Estimates, from a fitted model

For each compound: ML-estimated lattice constant [Å]; ML-estimated room-temperature thermal conductivity [W/(m K)]; ML-estimated enthalpy of formation [eV/at.]
F6 Mg1 Sn1 [#148] 5.296 6.2 -3.19
Br6 Cd1 Cs4 [#167] 12.86 0.372 -1.86
C1 Ni6 Rh6 [#227] 8.69 22.7 -0.03
Sn21H14Br16O20 [R32] 8.20 1.01 -1.12
Ag2 Co1 O2 S2 Sr2 [#139] 4.006 1.53 -1.55
DyNiSb2 [P4/nmm] 4.245 14.5 -0.76
La1 N2 Sr2 [#139] 3.944 14.4 -1.05
Co1 P1 Zr1 [#216] 5.906 11.4 -1.17
As2 Mn2 Yb1 [#164] 4.210 4.39 -0.81
Cs2IrMo3O12 [P63] 8.65 1.35 -1.90
H11SiSC5O [R-3] 11.47 2.24 -0.27
NaH6P3Se2O14 [R-3m] 8.47 1.43 -1.63
Ce7 Sb3 [#186] 5.881 1.31 -0.89
B4 Sn3 [#227] 8.22 19.3 0.08
Zr2Al0.54Pb0.46C [#194] 3.347 22.6 -0.80
FeSe0.48S0.52 [#129] 3.730 5.3 -0.46
Cs1.51Mg0.97V0.49F6 [#227] 9.80 1.32 -3.39
Ge3 Pr1 Ru1 [#107] 4.410 17.9 -0.65
LaFe2 [Fd-3m] 7.76 8.4 0.00
Nb2P0.05As0.95C [P63/mmc] 3.294 29.4 -0.75
BrS2F6 [Ia-3] 10.17 1.16 -1.42
Hf8W [I4/mmm] 7.04 14.0 -0.04
B1 Cu2 Na1 S4 [#82] 5.976 1.69 -0.57
BaTb2PdN5 [P4/mbm] 6.79 4.08 -1.00